Surrogate-model predictions

Task: estimate the surrogate HSE06 hybrid DFT result for La on Zn's site next to N on O's site in wurtzite ZnO (space group P63mc).
Answer: binding energy (> 0 is attractive) for p-type limit, E_F = E_v -1.16 eV

Q: What does ML-estimated HSE06 hybrid DFT give for W on Hf's site next to interstitial Na in HfO2 (space group Pca21)?
A: The binding energy (> 0 is attractive) for (W_Hf–Naᵢ)⁰ from W_Hf⁻ + Naᵢ⁺ is 0.46 eV.

Q: What does surrogate HSE06 hybrid DFT give for C on Ga's site next to Te on N's site in wurtzite GaN (space group P63mc)?
A: The binding energy (> 0 is attractive) for (C_Ga–Te_N)²⁺ from C_Ga⁺ + Te_N⁺ is 1.06 eV.

Q: What does estimated HSE06 hybrid DFT give for Si incorporated on the As sublattice paired with F incorporated on the As sublattice in zinc-blende boron arsenide?
A: The binding energy (> 0 is attractive) for (F_As–Si_As)⁻ from F_As⁰ + Si_As⁻ is 0.38 eV.

Q: What does ML-predicted HSE06 hybrid DFT give for Br incorporated on the N sublattice paired with Al incorporated on the Si sublattice in beta-silicon nitride?
A: The binding energy (> 0 is attractive) for (Al_Si–Br_N)⁻ from Al_Si⁻ + Br_N⁰ is 0.32 eV.

Task: estimate the ML-estimated HSE06 hybrid DFT result for Ge incorporated on the Si sublattice paired with Ca incorporated on the Si sublattice in alpha-quartz silica (space group P3₂21).
Answer: binding energy (> 0 is attractive) for neutral defects 0.44 eV

Q: What does ML-estimated HSE06 hybrid DFT give for S incorporated on the As sublattice paired with Ge incorporated on the Ga sublattice in ZB gallium arsenide?
A: The binding energy (> 0 is attractive) for neutral defects is 0.26 eV.

Task: estimate the ML-estimated HSE06 hybrid DFT result for the Be interstitial paired with Cl incorporated on the N sublattice in sinoite (disilicon dinitride oxide).
Answer: binding energy (> 0 is attractive) for (Cl_N–Beᵢ)²⁺ from Cl_N⁰ + Beᵢ²⁺ 0.82 eV